Predictions of a model fitted to DFT for materials that may not exist:

When tetragonal LiLaYTiTe$_{5}$Br in No. 129 is calculated with ML-r2SCAN+rVV10, the shear modulus is 22 GPa.

When rhombohedral Ba$_{2}$NiCu$_{2}$ in No. 166 is calculated with ML-r²SCAN, the shear modulus is 10 GPa.

When Pd3Zn10 in Cm is calculated with ML-r²SCAN, the shear modulus is 45 GPa.

When triclinic LaPd$_{2}$OGe in No. 1 is calculated with ML-r²SCAN, the shear modulus is 34 GPa.

When orthorhombic CoOsO$_{4}$ in No. 65 is calculated with ML-r2SCAN+U, the shear modulus is 94 GPa.

When monoclinic CoCu$_{2}$Se$_{3}$ in No. 15 is calculated with ML-r2SCAN+rVV10, the shear modulus is 24 GPa.

We ran ML-r2SCAN+U+rVV10 on triclinic Mg$_{3}$(SO$_{4}$)$_{2}$(OH)$_{5}$·2H$_{2}$O in No. 1 and found that its shear modulus is 28 GPa.

When Ca5Ag5Ir4Au2 in P1 is calculated with ML-r²SCAN, the shear modulus is 33 GPa.

We ran ML-r²SCAN on trigonal Ti$_{6}$NbMo$_{2}$ in No. 164 and found that its shear modulus is 38 GPa.

We ran ML-r²SCAN on orthorhombic AuScGeSeS$_{2}$ in No. 63 and found that its shear modulus is 27 GPa.

We ran ML-r²SCAN on trigonal Si$_{3}$B$_{2}$N$_{6}$ in No. 164 and found that its shear modulus is 64 GPa.

When orthorhombic BaCa$_{2}$O$_{3}$ in No. 71 is calculated with ML-PBEsol, the shear modulus is 52 GPa.